Estimates, from a fitted model

# ML-estimated direct gap [eV]; ML-estimated thermal conductivity k [W/m·K]
PtMgLa₂O₆ 3.2 3.6
CoSi₃Sb₃ 0.78 4.7
Cu₃MgC₆S₆N₆I₂ 3.2 1.8
Hg₃Te₂F₂ 2.5 0.53
WMg₆TbN₇ 3.0 3.6
RbBaAsO4 6.2 1.7
Co₀.₉Cu₀.₁Si₃P₃ 1.5 10
GeS0.35Se0.65 1.3 1.4
CsZn2H5O5 5.2 1.8
Ca₀.₀₄Hf₀.₉₆N₁.₂ 1.9 5.6
MnH₂ 2.8 13
N₂O₃Y₄ 2.9 3.9
Nd2Ir3WO12 1.1 3.5
CoPbSe₂O₇ 3.7 1.5
Cs₂AgBiBr₁.₇₃I₄.₂₇ 2.1 0.28
MnSi₃O₃ 1.8 4.9